Machine-learning estimates, not calculations

[ML-predicted r2SCAN+rVV10] Al(111) on top of CsHgF3(100) (remark: this method failed a lab check: work of separation): work of separation = 2.7 J/m²
[ML-predicted r2SCAN+rVV10] Pm-3m LaZn(110) on Fm-3m Al(110): work of separation = 2.01 J/m²
[ML-predicted r2SCAN+rVV10] Cmmm Nb5B6(010) on P4/mmm NbRu(110): work of separation = 5.09 J/m²
[ML-predicted r2SCAN+rVV10] Al(100) on top of Ru5Si3(100): work of separation = 4.11 J/m²
[ML-predicted r2SCAN+rVV10] Fd-3m ZnCr2O4(100) on Pnma SrZrO3(010): work of separation = 2.29 J/m²
[ML-predicted r2SCAN+rVV10] TiW(111) [bcc (111)] on top of YB12(100): work of separation = 4.59 J/m²
[ML-predicted r2SCAN+rVV10] Mo(100) on top of Cu2CdSiTe4(001) (remark: this method failed a lab check: work of separation): work of separation = 2.55 J/m²
[ML-predicted r2SCAN+rVV10] P-31c Ti6O(0001) on P6222 NbGe2(0001): work of separation = 4.81 J/m²
[ML-predicted r2SCAN+rVV10] CsCl(110) on top of cubic SrZrO3(110): work of separation = 0.81 J/m²
[ML-predicted r2SCAN+rVV10] Pd3Sn(111) on top of SiO2(101) (P41212) (remark: this method failed a lab check: work of separation): work of separation = 1.94 J/m²
[ML-predicted r2SCAN+rVV10] TaN(11-20) (P-62m) on top of WN(10-10): work of separation = 2.17 J/m²
[ML-predicted r2SCAN+rVV10] Ni3C(01-12) on top of WC(11-20): work of separation = 4.51 J/m²
[ML-predicted r2SCAN+rVV10] R-3m LaCuO2(11-20) on Fm-3m SrS(100): work of separation = 0.6 J/m²
[ML-predicted r2SCAN+rVV10] HgCdO2(11-1) on top of CaBr2(100): work of separation = 0.53 J/m²
[ML-predicted r2SCAN+rVV10] Os(10-10) on top of ThTe(110): work of separation = 3.43 J/m²
[ML-predicted r2SCAN+rVV10] Ti2GaC(0001) on top of LaPt2(110): work of separation = 3.98 J/m²
[ML-predicted r2SCAN+rVV10] NbSi2(0001) on top of Sb2Te3(0001) (remark: this method failed a lab check: work of separation): work of separation = 1.02 J/m²
[ML-predicted r2SCAN+rVV10] ThIr5(10-10) on top of MgPSe3(0001) (remark: this method failed a lab check: work of separation): work of separation = 2.2 J/m²
[ML-predicted r2SCAN+rVV10] Fddd TiSi2(001) on P-3m1 TiTe2(0001): work of separation = 0.95 J/m²
[ML-predicted r2SCAN+rVV10] PrCd(111) on top of Na2O(110) (remark: this method failed a lab check: work of separation): work of separation = 1.41 J/m²
[ML-predicted r2SCAN+rVV10] La(111) in contact with SrMoO4(112) (remark: this method failed a lab check: a work of adhesion's change between two substrates): work of separation = 1.69 J/m²
[ML-predicted r2SCAN+rVV10] Ba(110) in contact with corundum-type Al2O3(11−20) (remark: this method failed a lab check: a work of adhesion's change between two substrates): work of separation = 1.31 J/m²
[ML-predicted r2SCAN+rVV10] Fe(110) in contact with TaN-terminated Ta2N(11−21) (remark: this method has passed no lab check, and failed one on pairs that react): work of separation = 4.19 J/m²
[ML-predicted r2SCAN+rVV10] HfH2(101) on top of YGe3(021): work of separation = 1.81 J/m²